Surrogate-model predictions

At the ML-estimated r²SCAN+rVV10 level, fcc Pd (100)/trigonal AgScSe2 (0001) (remark: this method failed a lab check: work of separation) shows a work of separation W_sep of 1.61 J/m2.
According to ML-estimated r²SCAN+rVV10, the MoB (110)–Zr (0001) interface (remark: this method has passed no lab check, and failed one on pairs that react) has a work of separation W_sep of 4.38 J/m2.
At the ML-estimated r²SCAN+rVV10 level, R-3m RbLaO2(0001) on P42/mnm NiF2(110) shows a work of separation W_sep of 0.32 J/m2.
According to ML-estimated r²SCAN+rVV10, tetragonal Ir3Si (101)/tetragonal YSi2 (001) has a work of separation W_sep of 4.35 J/m2.
At the ML-estimated r²SCAN+rVV10 level, P63/mmc Lu(10-10) on Fd-3m YIr2(100) shows a work of separation W_sep of 4.48 J/m2.
At the ML-estimated r²SCAN+rVV10 level, P3121 IrGe4(10-10) on I4/mmm Rb2HgO2(101) (remark: this method failed a lab check: work of separation) shows a work of separation W_sep of 1.21 J/m2.
At the ML-estimated r²SCAN+rVV10 level, monoclinic Nb2Se (001)/hexagonal V2AlC (0001) shows a work of separation W_sep of 2.84 J/m2.
At the ML-estimated r²SCAN+rVV10 level, cubic TmMg (100)/cubic RbI (100) (remark: this method failed a lab check: work of separation) shows a work of separation W_sep of 0.45 J/m2.
According to ML-estimated r²SCAN+rVV10, tetragonal TaO2 (100)/hexagonal Hf (10-11) has a work of separation W_sep of 2.94 J/m2.
According to ML-estimated r²SCAN+rVV10, cubic LaS (100)/hexagonal PtSn (10-11) has a work of separation W_sep of 2.06 J/m2.
At the ML-estimated r²SCAN+rVV10 level, the CdF2 (111)–Pd (111) interface (remark: this method failed a lab check: a work of adhesion's change between two substrates) shows a work of separation W_sep of 0.89 J/m2.
At the ML-estimated r²SCAN+rVV10 level, cubic MgAg (110)/TaN (10-10) (P-62m) shows a work of separation W_sep of 2.71 J/m2.
At the ML-estimated r²SCAN+rVV10 level, Pbcm TlF(100) on C2/m HgCdO2(11-1) shows a work of separation W_sep of 0.44 J/m2.
At the ML-estimated r²SCAN+rVV10 level, the Li2CO3 (001)–TiAl (101) interface (remark: this method failed a lab check: a work of adhesion's change between two substrates) shows a work of separation W_sep of 0.67 J/m2.
According to ML-estimated r²SCAN+rVV10, tetragonal TiAlN2 (001) [rock salt (100)]/cubic CoCr2O4 (100) (remark: this method failed a lab check: work of separation) has a work of separation W_sep of 3.61 J/m2.
At the ML-estimated r²SCAN+rVV10 level, cubic YP (100)/Ruddlesden-Popper Ca3Ti2O7 (100) (remark: this method failed a lab check: work of separation) shows a work of separation W_sep of 1.8 J/m2.